Surrogate-model predictions

surrogate HSE06 predicts that a nearest-neighbor pair of yttrium in place of one hafnium atom and phosphorus at an oxygen site in polar orthorhombic HfO2 [Pca21] has a binding energy (Fermi level at the host's own trapped hole's level) of 1.06 eV.